La2Ga2Ge3Pt (P3m1)
functional: ML-r2SCAN
permittivity at 633 nm (ε1): 2.1

BaCo4MnO7 (Fmm2, #42)
functional: ML-r²SCAN+U
magnetisation: 0.009 T